Machine-learning estimates, not calculations

When orthorhombic Pd3S(111) covered by hexagonal Ti(0001) is calculated with ML-predicted r²SCAN+rVV10, the interface separation energy is 4.63 J m⁻².